Estimated by a model fitted to DFT

Within ML-estimated HSE06, the La<sub>Hf</sub>–Ca<sub>Hf</sub> center in ferroelectric orthorhombic HfO<sub>2</sub> (remark: shallow levels aren't counted) is found to have a (+1/0) level relative to the valence band maximum of 0.65 eV.
The Vac<sub>C</sub>–Ga<sub>C</sub> center in cubic diamond (C) was studied in surrogate HSE06 (remark: shallow levels aren't counted), where its (0/−1) level relative to the valence band maximum equals 1.46 eV.
The H<sub>i</sub>–Ba<sub>Zr</sub> center in monoclinic ZrO<sub>2</sub> (space group P2<sub>1</sub>/c) was studied in estimated HSE06 (remark: shallow levels aren't counted), where its (+2/+1) level relative to the valence band maximum equals 0.52 eV.